Machine-learning estimates, not calculations

We ran ML-estimated r2SCAN+rVV10 on F-43m CdS (100) grown on Pa-3 RuS2 (100) and found that its work of separation (WoS) is 1.1 J m⁻².
When P4/mmm FePt (101) grown on Fm-3m SrSe (100) is calculated with ML-estimated r2SCAN+rVV10 (remark: this method failed a lab check: work of separation), the work of separation (WoS) is 1 J m⁻².
We ran ML-estimated r2SCAN+rVV10 on P6_3/mmc Hf3Al3C5 (0001) grown on P6/mmm ThIr5 (0001) and found that its work of separation (WoS) is 4.3 J m⁻².
We ran ML-estimated r2SCAN+rVV10 on In (101) in contact with IrO2 (101) (remark: this method has passed no lab check, and failed one on pairs that react) and found that its interfacial cleavage energy is 2.3 J m⁻².
When Cd (0001) in contact with Nb-terminated NbB2 (0001) is calculated with ML-estimated r2SCAN+rVV10 (remark: this method has passed no lab check, and failed one on pairs that react), the interfacial cleavage energy is 3.2 J m⁻².
We ran ML-estimated r2SCAN+rVV10 on Pm-3m Sr3BiN(110) on Ia-3 Y2O3(110) and found that its work of separation (WoS) is 1 J m⁻².
We ran ML-estimated r2SCAN+rVV10 on Re (0001) in contact with YB2 (10−11) (remark: this method has passed no lab check, and failed one on pairs that react) and found that its interfacial cleavage energy is 3.9 J m⁻².
We ran ML-estimated r2SCAN+rVV10 on P2/c ScNbO4 (110) grown on Ama2 Sr2SnS4 (010) and found that its work of separation (WoS) is 0.8 J m⁻².
We ran ML-estimated r2SCAN+rVV10 on Pnma Sb2S3 (100) grown on Fddd BaAu2P4 (111) and found that its work of separation (WoS) is 0.9 J m⁻².
We ran ML-estimated r2SCAN+rVV10 on P-31m Ta2N (10-10) grown on R-3c NdAlO3 (10-14) (remark: this method failed a lab check: work of separation) and found that its work of separation (WoS) is 2.3 J m⁻².
When Ni(001) on AlPO4(10−12) (berlinite structure) is calculated with ML-estimated r2SCAN+rVV10 (remark: this method failed a lab check: a work of adhesion's change between two substrates), the interfacial cleavage energy is 1.1 J m⁻².
We ran ML-estimated r2SCAN+rVV10 on I4_1/amd Zr9S2 (101) grown on P6_3mc AlN (11-20) (remark: this method failed a lab check: work of separation) and found that its work of separation (WoS) is 2.4 J m⁻².
When C2/m Hf2Te (100) grown on I-42d SiO2 (100) is calculated with ML-estimated r2SCAN+rVV10 (remark: this method failed a lab check: work of separation), the work of separation (WoS) is 2.1 J m⁻².
We ran ML-estimated r2SCAN+rVV10 on Cmcm CaPtO3 (010) grown on Pmn2_1 Cu2CdGeS4 (010) and found that its work of separation (WoS) is 0.9 J m⁻².
When C2/c SnNb2O6 (100) grown on Pca2_1 HfO2 (210) is calculated with ML-estimated r2SCAN+rVV10, the work of separation (WoS) is 0.8 J m⁻².
When I4/mmm TiH2 (112) grown on Pm-3m HfIr3 (110) is calculated with ML-estimated r2SCAN+rVV10, the work of separation (WoS) is 4.1 J m⁻².
We ran ML-estimated r2SCAN+rVV10 on Pm-3m HfRu (100) grown on Cmcm HfSi2 (001) and found that its work of separation (WoS) is 4.4 J m⁻².
We ran ML-estimated r2SCAN+rVV10 on P-3m1 Li2CeP2 (0001) grown on P6_3/mmc MoTe2 (0001) and found that its work of separation (WoS) is 0.4 J m⁻².
When P-3m1 TiSe2 (0001) grown on Pm-3m Ti3AlC (100) is calculated with ML-estimated r2SCAN+rVV10, the work of separation (WoS) is 1.6 J m⁻².
When I4/mmm KrF2(112) on R-3c TeO3(11-20) is calculated with ML-estimated r2SCAN+rVV10, the work of separation (WoS) is 0.7 J m⁻².
When Fm-3m Au (110) grown on Pbcn FeAl3Si2 (110) is calculated with ML-estimated r2SCAN+rVV10, the work of separation (WoS) is 2.7 J m⁻².
When Mg (0001) in contact with Ta2Si (101) is calculated with ML-estimated r2SCAN+rVV10 (remark: this method has passed no lab check, and failed one on pairs that react), the interfacial cleavage energy is 2.2 J m⁻².
When P4/nmm ZrSiSe (001) grown on Pnnm CrB4 (100) is calculated with ML-estimated r2SCAN+rVV10, the work of separation (WoS) is 2.1 J m⁻².
We ran ML-estimated r2SCAN+rVV10 on P-31m SrSb2O6 (10-12) grown on Pca2_1 ZrO2 (100) and found that its work of separation (WoS) is 1.6 J m⁻².
When P4/mbm Nb3Si2 (110) grown on P-31m CaSb2O6 (11-20) is calculated with ML-estimated r2SCAN+rVV10 (remark: this method failed a lab check: work of separation), the work of separation (WoS) is 3.9 J m⁻².
When Pm-3m TiIr3(111) on P3221 SiO2(10-10) is calculated with ML-estimated r2SCAN+rVV10 (remark: this method failed a lab check: work of separation), the work of separation (WoS) is 3.1 J m⁻².
When Sr(001) on KBr(001) (rock salt structure) is calculated with ML-estimated r2SCAN+rVV10 (remark: this method failed a lab check: a work of adhesion's change between two substrates), the interfacial cleavage energy is 0.3 J m⁻².
We ran ML-estimated r2SCAN+rVV10 on P6/mmm LaZn5 (10-10) grown on Pmmn Cu3Al (021) and found that its work of separation (WoS) is 3 J m⁻².
When Pm-3m CsCl (100) grown on Im-3 IrAs3 (100) is calculated with ML-estimated r2SCAN+rVV10, the work of separation (WoS) is 0.3 J m⁻².
When Pm-3m HfRu(100) on Cmcm CaSO4(010) is calculated with ML-estimated r2SCAN+rVV10 (remark: this method failed a lab check: work of separation), the work of separation (WoS) is 0.7 J m⁻².
When P6_3/mmc Ti2AlN (0001) grown on Fd-3m LaNi2 (100) is calculated with ML-estimated r2SCAN+rVV10, the work of separation (WoS) is 3.6 J m⁻².
We ran ML-estimated r2SCAN+rVV10 on P-62m Pd2Si(11-21) on C2/m Pt3Si(110) and found that its work of separation (WoS) is 3.2 J m⁻².